{"formula": "C2H3CsS3", "sg": "P2_1/c", "xc": "ML-r²SCAN+rVV10", "shear modulus [GPa]": 5.6}
{"formula": "AuIr5Te8", "sg": "F-43m", "xc": "ML-r²SCAN", "shear modulus [GPa]": 28.3}
{"formula": "Ir2 Nb5 V1", "sg": "P-4m2", "xc": "ML-r²SCAN", "formation energy [eV/atom]": -0.47}
{"formula": "Al(111) on Li2CO3(001) (zabuyelite structure)", "xc": "ML-r²SCAN+rVV10 with HSE06 band edges", "electron barrier [eV]": 2.95}
{"formula": "Ir1 S3 Th1", "sg": "Pnma", "xc": "ML-r²SCAN", "bulk modulus [GPa]": 120}
{"formula": "Ga7AlAs8", "sg": "F-43m", "case": "As on Ga's site", "xc": "ML-HSE06", "remark": "further charges may be stable", "transition level above valence band (+1/0) [eV]": 0.87}
{"formula": "amorphous antimony-tellurium-sulfur (29 at.% Sb, 25 at.% Te and 46 at.% S)", "xc": "ML-r²SCAN+rVV10", "remark": "a learned potential made the glass", "density [g/cm³]": 4.58}
{"formula": "In1 Pt3 Sn5", "sg": "C2/m", "xc": "ML-r²SCAN", "bulk modulus [GPa]": 100}
{"formula": "amorphous As57Mg39Ta4 oxynitride with 34% N", "xc": "ML-r²SCAN", "remark": "a learned potential made the glass", "formation energy [eV/atom]": -1.76}
{"formula": "InP3/AlGaAs2 (110) interface", "xc": "ML-r²SCAN", "interface energy [J/m²]": 0.75}
{"formula": "Ge1 Ir8 Sb2", "sg": "Immm", "xc": "ML-r²SCAN", "plasma frequency [eV]": 3.01}
{"formula": "MoSi2 (110)–Al (111) interface", "xc": "ML-r²SCAN+rVV10", "remark": "this method failed a lab check", "work of separation [J/m²]": 2.68}